Estimated by a model fitted to DFT

| Compound | Space group | System | Method | Result |
|---|---|---|---|---|
| 4H-silicon carbide | - | (In_Si–Na_i) defect complex | ML-HSE06 hybrid DFT | binding energy of the complex (In_Si′ + Na_i• -> (In_Si–Na_i)×, positive if bound) 0.66 eV |
| wurtzite aluminum nitride | P63mc | (Sb_Al–O_i) defect complex | ML-estimated HSE06 hybrid DFT | binding energy of the complex (EF at midgap, positive if bound) 2.09 eV |
| zinc-blende SiGe | - | (Ni_i–O_i) defect complex, atomically ordered alloy | estimated HSE06 hybrid DFT | binding energy of the complex (Ni_i• + O_i× -> (Ni_i–O_i)•, positive if bound) 0.31 eV |
| wurtzite gallium(III) nitride | - | (H_i–Li_i) defect complex | ML-estimated HSE06 hybrid DFT | binding energy of the complex (neutral defects, positive if bound) 1.75 eV |
| ZrSiO4 | I41/amd | Br on O's site next to C on O's site | estimated HSE06 hybrid DFT | binding energy of the complex (neutral defects, positive if bound) 3.32 eV |
| diamond-cubic Ge | Fd-3m | interstitial O next to interstitial O | estimated HSE06 hybrid DFT | binding energy of the complex (EF at midgap, positive if bound) 0.6 eV |
| HZO | Pc | (Ba_Zr–Mn_Zr) defect complex, atomically ordered alloy | surrogate HSE06 hybrid DFT | binding energy of the complex (Ba_Zr• + Mn_Zr• -> (Ba_Zr–Mn_Zr)••, positive if bound) 0.64 eV |
| α-aluminum oxide | - | (C_Al–Li_Al) defect complex | surrogate HSE06 hybrid DFT | binding energy of the complex (C_Al• + Li_Al× -> (C_Al–Li_Al)•, positive if bound) 1.66 eV |
| cubic scandia | Ia-3 | (Zr_Sc–Ni_i) defect complex | estimated HSE06 hybrid DFT | binding energy of the complex (Zr_Sc′ + Ni_i× -> (Zr_Sc–Ni_i)′, positive if bound) 0.67 eV |
| IGZO | P2/m | (Ge_Ga–O_i) defect complex, atomically ordered alloy | ML-HSE06 hybrid DFT | binding energy of the complex (Ge_Ga• + O_i′′ -> (Ge_Ga–O_i)′, positive if bound) 0.78 eV |
| m-zirconium dioxide | - | (Ag_Zr–Ti_Zr) defect complex | surrogate HSE06 hybrid DFT | binding energy of the complex (Ag_Zr• + Ti_Zr× -> (Ag_Zr–Ti_Zr)•, positive if bound) 0.33 eV |
| 2H-molybdenum disulphide | - | (B_Mo–Re_Mo) defect complex | ML-predicted HSE06 hybrid DFT | binding energy of the complex (B_Mo′ + Re_Mo• -> (B_Mo–Re_Mo)×, positive if bound) 0.42 eV |
| diamond cubic silicon | Fd-3m | (Co_i–Na_i) defect complex | ML-estimated HSE06 hybrid DFT | binding energy of the complex (Co_i× + Na_i• -> (Co_i–Na_i)•, positive if bound) 0.11 eV |
| baddeleyite-type hafnia | - | (P_Hf–Ti_Hf) defect complex | surrogate HSE06 hybrid DFT | binding energy of the complex (Fermi level at the host's own trapped hole's level, positive if bound) 0.48 eV |
| rutile GeO2 | P42/mnm | Ag on Ge's site next to N on O's site | estimated HSE06 hybrid DFT | binding energy of the complex (Ag_Ge′ + N_O× -> (Ag_Ge–N_O)′, positive if bound) 0.77 eV |
| zinc telluride | F-43m | (In_Zn–N_Te) defect complex | ML-HSE06 hybrid DFT | binding energy of the complex (neutral defects, positive if bound) 2.85 eV |
| beta-Si3N4 | P63/m | Fe on Si's site next to O on N's site | ML-predicted HSE06 hybrid DFT | binding energy of the complex (Fe_Si′ + O_N• -> (Fe_Si–O_N)×, positive if bound) 1.38 eV |
| 2H-tungsten diselenide | P63/mmc | (La_W–Zn_W) defect complex | surrogate HSE06 hybrid DFT | binding energy of the complex (La_W′ + Zn_W′′ -> (La_W–Zn_W)′′′, positive if bound) 0.11 eV |
| sinoite (disilicon dinitride oxide) | - | (Ba_Si–V_Si) defect complex | estimated HSE06 hybrid DFT | binding energy of the complex (EF at the CBM, positive if bound) -1.54 eV |
| zinc-blende indium(III) phosphide | F-43m | (F_P–Cr_i) defect complex | estimated HSE06 hybrid DFT | binding energy of the complex (F_P• + Cr_i• -> (F_P–Cr_i)••, positive if bound) 0.57 eV |
| monoclinic gallium(III) oxide | - | (Re_Ga–Sn_Ga) defect complex | ML-HSE06 hybrid DFT | binding energy of the complex (Re_Ga× + Sn_Ga• -> (Re_Ga–Sn_Ga)•, positive if bound) -0.01 eV |
| CaF2 | Fm-3m | C on Ca's site next to interstitial C | ML-estimated HSE06 hybrid DFT | binding energy of the complex (C_Ca•• + C_i•••• -> (C_Ca–C_i)••••••, positive if bound) -0.5 eV |
| zinc-blende ZnS | F-43m | (Ag_Zn–Sn_Zn) defect complex | surrogate HSE06 hybrid DFT | binding energy of the complex (Ag_Zn′ + Sn_Zn•• -> (Ag_Zn–Sn_Zn)•, positive if bound) 0.93 eV |
| zinc-blende cadmium telluride | - | (C_Te–In_Cd) defect complex | surrogate HSE06 hybrid DFT | binding energy of the complex (C_Te× + In_Cd• -> (C_Te–In_Cd)•, positive if bound) 0.31 eV |